1. Cs2SnAs2S6 [P-3, no. 147]: ML-r²SCAN and r²SCAN+rVV10 static permittivity 9.6
2. CuGaAs4Se8 [P-1, no. 2]: ML-r2SCAN meta-GGA static permittivity 13.5
3. RhSeO3·H2O [P2_1/c, no. 14]: ML-r²SCAN+U+rVV10 and HSE06 static permittivity 7.0
4. CuIr2O8·H2O [P-1, no. 2]: ML-r²SCANh static permittivity 12.6
5. KCd2GaO4 [I-42m]: ML-r²SCAN+U, with HSE06's ε∞ static permittivity 9.1
6. BaNb10SiO19 [P6_3, no. 173]: ML-r2SCAN meta-GGA static permittivity 21.2
7. Dy4O5S [P2/m, no. 10]: ML-PBE0 static permittivity 15.6
8. fairfieldite (Ca2Mn(PO4)2·2H2O): ML-r²SCAN+U and HSE06 static permittivity 8.5
9. LiZnAg2AsF8 [R3m, no. 160]: ML-r2SCAN meta-GGA static permittivity 9.8
10. BaMgGe2O6 [C2/c]: ML-r2SCAN meta-GGA static permittivity 9.6
11. Sn3Ge6Se8S4 [P-1, no. 2]: ML-r²SCAN and r²SCAN+rVV10 static permittivity 21.9
12. Y7H2O7F5 [R3]: ML-r2SCAN meta-GGA static permittivity 13.3
13. Nb3Sb2Po5 [I-43m, no. 217]: ML-r2SCAN meta-GGA static permittivity 27.9
14. TlTa(PO4)2 [P-3m1, no. 164]: ML-r²SCAN and HSE06 static permittivity 15.9
15. Sr2Bi2SiO7 [P1, no. 1]: ML-r2SCAN meta-GGA static permittivity 15.6
16. BaCaV4Pb2O14 [Cmm2, no. 35]: ML-HSE06 hybrid DFT static permittivity 17.8